Surrogate-model predictions

Calculations on Fe3Al(110) (Fm-3m)/InP(110) (F-43m) with ML-r2SCAN+rVV10 (remark: this method failed a lab check: work of separation) yield a W_sep of 2.33 J/m².
With ML-r2SCAN+rVV10, we obtain for HfB2(10-11) (P6/mmm)/As2SO6(001) (P21212) (remark: this method failed a lab check: work of separation) a W_sep of 0.94 J/m².
Calculations on Th(100) (Fm-3m)/Ti2Se(110) (Pnnm) with ML-r2SCAN+rVV10 yield a W_sep of 2.69 J/m².
Calculations on ScAl3N4(010) (Cm) [wurtzite (11-20)]/ScAl3C3(0001) (P63/mmc) with ML-r2SCAN+rVV10 yield a W_sep of 2.08 J/m².
With ML-r2SCAN+rVV10, we obtain for Cr2AlC(0001) (P63/mmc)/TaSi2(10-10) (P6422) a W_sep of 4.35 J/m².
Calculations on Lu(0001) (P63/mmc)/PdGe(011) (Pnma) with ML-r2SCAN+rVV10 yield a W_sep of 3.69 J/m².
Calculations on TiGa3(112) (I4/mmm)/YAlO3(001) (Pnma) with ML-r2SCAN+rVV10 (remark: this method failed a lab check: work of separation) yield a W_sep of 1.28 J/m².
With ML-r2SCAN+rVV10, we obtain for BiPO4(10-10) (P3121)/CdO(100) (Fm-3m) a W_sep of 0.92 J/m².
With ML-r2SCAN+rVV10, we obtain for HfIr3(100) (Pm-3m)/GaSb(100) (F-43m) (remark: this method failed a lab check: work of separation) a W_sep of 3.82 J/m².
With ML-r2SCAN+rVV10, we obtain for the Na(110)–LaOCl(001) interface (remark: this method failed a lab check: a work of adhesion's change between two substrates) a W_sep of 0.3 J/m².
Calculations on RbHoSe2(0001) (R-3m)/Rb2PbCl6(111) (Fm-3m) with ML-r2SCAN+rVV10 yield a W_sep of 0.49 J/m².
With ML-r2SCAN+rVV10, we obtain for V3Sb(110) (Pm-3n)/GeO2(01-11) (P3121) (remark: this method failed a lab check: work of separation) a W_sep of 3.75 J/m².
With ML-r2SCAN+rVV10, we obtain for ZrMo2O8(001) (C2/c)/PdSe2(001) (Pbca) a W_sep of 0.28 J/m².
With ML-r2SCAN+rVV10, we obtain for Pd(110) (Fm-3m)/PbS(100) (Fm-3m) (remark: this method failed a lab check: work of separation) a W_sep of 1.99 J/m².
Calculations on Ag(111) (Fm-3m)/TbVO4(110) (I41/amd) with ML-r2SCAN+rVV10 (remark: this method failed a lab check: work of separation) yield a W_sep of 0.69 J/m².
Calculations on RuAl(100) (Pm-3m)/LaRh(010) (Cmcm) with ML-r2SCAN+rVV10 yield a W_sep of 3.21 J/m².
With ML-r2SCAN+rVV10, we obtain for Pb(110) (Fm-3m)/SrZrO3(001) (Pnma) (remark: this method failed a lab check: work of separation) a W_sep of 0.52 J/m².
With ML-r2SCAN+rVV10, we obtain for VTc(110) (Pm-3m)/Ag(110) (Fm-3m) a W_sep of 3.01 J/m².
With ML-r2SCAN+rVV10, we obtain for YRh2(100) (Fd-3m)/ScPt3(110) (Pm-3m) a W_sep of 4.17 J/m².
With ML-r2SCAN+rVV10, we obtain for LaOF(100) (P4/nmm)/KMgF3(100) (Pm-3m) a W_sep of 1.21 J/m².
With ML-r2SCAN+rVV10, we obtain for the Ca(111)–LiAlO2(100) interface (remark: this method failed a lab check: a work of adhesion's change between two substrates) a W_sep of 0.4 J/m².
Calculations on the Ce(111)–polar orthorhombic hafnia-type ZrO2(210) interface with ML-r2SCAN+rVV10 (remark: this method failed a lab check: a work of adhesion's change between two substrates) yield a W_sep of 1.82 J/m².
Calculations on Ti2O(01-11) (P-3m1)/SrGa4O7(110) (C2/c) with ML-r2SCAN+rVV10 (remark: this method failed a lab check: work of separation) yield a W_sep of 2.12 J/m².
With ML-r2SCAN+rVV10, we obtain for HoRh(100) (Pm-3m)/NaMgAs(101) (P4/nmm) (remark: this method failed a lab check: work of separation) a W_sep of 1.68 J/m².
With ML-r2SCAN+rVV10, we obtain for LaCd(110) (Pm-3m)/InPO4(112) (Cmcm) (remark: this method failed a lab check: work of separation) a W_sep of 2.53 J/m².
Calculations on ZrTe2(0001) (P-3m1)/ScTe(10-10) (P63/mmc) with ML-r2SCAN+rVV10 yield a W_sep of 0.26 J/m².
Calculations on SrSn(111) (Cmcm)/SiGe(110) (F-43m) with ML-r2SCAN+rVV10 (remark: this method failed a lab check: work of separation) yield a W_sep of 1.54 J/m².
With ML-r2SCAN+rVV10, we obtain for Al(100) (Fm-3m)/Ag2BaS2(0001) (P-3m1) (remark: this method failed a lab check: work of separation) a W_sep of 1.18 J/m².
Calculations on Mo3Ge(110) (Pm-3n)/ScNi2(110) (Fd-3m) with ML-r2SCAN+rVV10 yield a W_sep of 5.84 J/m².
Calculations on Cmcm TlI(001) on P21/c XeF3(11-1) with ML-r2SCAN+rVV10 yield a W_sep of 0.27 J/m².
With ML-r2SCAN+rVV10, we obtain for NiSi(111) (Pnma)/ZrGe2(010) (Cmcm) a W_sep of 3.18 J/m².
With ML-r2SCAN+rVV10, we obtain for Si(111) (Fd-3m)/InS(010) (Pnnm) a W_sep of 1.94 J/m².